Surrogate-model predictions for real and hypothetical materials (not simulated directly):

ML-r²SCAN+rVV10 with HSE06 band edges run on chromium(110) in contact with lanthanum oxychloride (001) finished: electron barrier = 1.39 eV
ML-r²SCAN+rVV10 with HSE06 band edges run on nickel(001) in contact with yttrium orthosilicate (001) finished: electron barrier = 3.26 eV
ML-r²SCAN+rVV10 with HSE06 band edges run on Co(0001) on KBr(001) (rock salt structure) finished: electron barrier = 2.26 eV
ML-r²SCAN+rVV10 with HSE06 band edges run on Sc(0001) on ZrO2(001) (baddeleyite structure) finished: electron barrier = 0.72 eV
ML-r²SCAN+rVV10 with HSE06 band edges run on Pt3Sn(111) in contact with sodium chloride (001) finished: electron barrier = 3.58 eV
ML-r²SCAN+rVV10 with HSE06 band edges run on palladium(111) in contact with molybdenum trioxide (100) finished: electron barrier = 0.40 eV
ML-r²SCAN+rVV10 with HSE06 band edges run on TiN(001) on GaN(10−10) (wurtzite structure) finished: electron barrier = 0.82 eV
ML-r²SCAN+rVV10 with HSE06 band edges run on iron(110) in contact with Zr-terminated calcium zirconate (010) finished: electron barrier = 2.04 eV
ML-r²SCAN+rVV10 with HSE06 band edges run on Mo(110) on AlN(10−10) (wurtzite structure) finished: electron barrier = 2.79 eV
ML-r²SCAN+rVV10 with HSE06 band edges run on Cu(001) on KBr(001) (rock salt structure) finished: electron barrier = 2.13 eV
ML-r²SCAN+rVV10 with HSE06 band edges run on bismuth(0001) in contact with rutile-type silica(100) finished: electron barrier = 2.01 eV
ML-r²SCAN+rVV10 with HSE06 band edges run on cobalt(0001) in contact with sodium tantalate (001) finished: electron barrier = 0.28 eV
ML-r²SCAN+rVV10 with HSE06 band edges run on bismuth(0001) in contact with α-silicon nitride-type silicon nitride (0001) finished: electron barrier = 3.97 eV
ML-r²SCAN+rVV10 with HSE06 band edges run on Ag(111) on LiTaO3(10−10) (lithium niobate structure) finished: electron barrier = 1.52 eV
ML-r²SCAN+rVV10 with HSE06 band edges run on thallium(0001) in contact with Ca-terminated calcium titanate (010) finished: electron barrier = 1.15 eV
ML-r²SCAN+rVV10 with HSE06 band edges run on RuAl(110) on YF3(111) (β-YF3 structure) finished: electron barrier = 3.97 eV
ML-r²SCAN+rVV10 with HSE06 band edges run on aluminum(111) in contact with strontium orthotitanate (001) finished: electron barrier = -0.16 eV
ML-r²SCAN+rVV10 with HSE06 band edges run on titanium aluminide (101) in contact with 4H-type silicon carbide (10−10) finished: electron barrier = 1.42 eV
ML-r²SCAN+rVV10 with HSE06 band edges run on Ru(0001) on LiYF4(101) (scheelite structure) finished: electron barrier = 4.27 eV
ML-r²SCAN+rVV10 with HSE06 band edges run on Cu3Au(111) on In2O3(11−20) (corundum structure) finished: electron barrier = -0.33 eV
ML-r²SCAN+rVV10 with HSE06 band edges run on silver(001) in contact with Li-terminated lithium aluminate (101) finished: electron barrier = 2.90 eV
ML-r²SCAN+rVV10 with HSE06 band edges run on iridium(001) in contact with lithium chloride (001) finished: electron barrier = 4.24 eV
ML-r²SCAN+rVV10 with HSE06 band edges run on NiAl(110) on Li-ended LiAlO2(101) (γ-LiAlO2 structure) finished: electron barrier = 2.56 eV
ML-r²SCAN+rVV10 with HSE06 band edges run on tin(100) in contact with yttrium tantalate (010) finished: electron barrier = 1.17 eV